Output of a DFT surrogate for known or invented materials

| Formula | Space group | Functional | Surface energy [J/m²] |
|---|---|---|---|
| rhombohedral PtSi₂Ge₄(022̄1) surface | R3̄m | ML-r²SCAN+rVV10 | 1.20 |